crystal & symmetry & case & theory & result \\
\hline
diantimony trioxide & P2$_{1}$/c, no. 14 & (001) slab, from the bulk band edges & ML-r2SCAN+rVV10 & ionization potential (IP) 5.55 eV \\
Sr$_{2}$OCl$_{2}$ & Ibam, no. 72 & - & ML-HSE & high-frequency relative permittivity 2.88 \\